These calculated values have been blurred a little, so none is exact

monoclinic hafnia (space group P2_1/c, No. 14), titanium substitutional on hafnium next to the hydrogen interstitial by approximate HSE06 → E_bind for EF = Ev + Eg/2 (energy released on pairing) 0.05 eV